Predictions of a model fitted to DFT for real and hypothetical materials (not simulated directly):

crystal	symmetry	case	theory	mean electron effective mass [m_e]
TlNbO2Cl2	Amm2	-	ML-r2SCAN+rVV10	1.02
Ta3SeBr7	P3m1	-	ML-r2SCAN+rVV10	2.39
Na3B6O10Cl	R3m	-	ML-r²SCAN	0.59
Ba3Sr4Mg2Te3O18	P2_1/c	-	ML-r²SCAN	0.48
K2HgO2	I4/mmm	-	ML-r²SCAN	1.25
K3AtBr2	P-3m1	-	ML-r2SCAN+rVV10	0.34
K4SeS5	Pmmn	-	ML-r2SCAN+rVV10	0.78
Si10H10N4O	Cc	-	ML-r2SCAN+rVV10	2.19
AgGePb2Br7	C2/c	-	ML-r2SCAN+rVV10	0.63
Fr2KGdI6	Fm-3m	-	ML-r2SCAN+rVV10	11.4
Mg7Hg8ZnO16	C2/m	-	ML-r²SCAN	0.55
Sr2MnScS5	P-1	-	ML-r2SCAN+rVV10	1.71
Rb8VFe3Ir4S16	P2_1/m	-	ML-r2SCAN+rVV10	11.7
Ba3Sb4S9	P2_1/c	-	ML-r2SCAN+rVV10	0.89
PH8CN3O3	P3m1	-	ML-r2SCAN+rVV10	0.86
SrBiO3	C2/c	-	ML-HSE	0.48
Sr3CaV4Zn4Bi4O24	P-1	-	ML-r²SCAN	3.7
CuAl2Sn2P5	P-4	-	ML-r2SCAN+rVV10	0.34
YCuZn2Te4	R3m	carriers: electrons	ML-HSE06 with spin-orbit coupling where it matters	0.47
Cs2Rb2ZnSb2	R-3m	-	ML-r2SCAN+rVV10	0.28
KCoAu3(CN)6	P312	-	ML-r²SCAN	1.86
AlVFeBiO6	Cm	-	ML-r2SCAN+U	7.9
Ca5SiSb2	Pnma	-	ML-r2SCAN+rVV10	0.79
Li6Ge2S7	C2/c	-	ML-r²SCAN	1.01
Ba3Ho2IClO5	I2_12_12_1	-	ML-r²SCAN	0.62
Ti3GeSb6As2O22	R3m	-	ML-r2SCAN+rVV10	3.3
K2PdSeS	Imm2	-	ML-r2SCAN+rVV10	0.73
Ba2Mg3Cd3S8	I-42m	-	ML-r2SCAN, without spin-orbit coupling, over all directions	0.30
TlNiThTe3	Cmcm	-	ML-r2SCAN+rVV10	1.22
KCa(CO3)F	P2/m	-	ML-r²SCAN	0.69
BaAu2GeSe3S	P1	-	ML-r2SCAN+rVV10	0.38
Th(GeO3)2	P21/c	-	ML-r²SCAN	0.50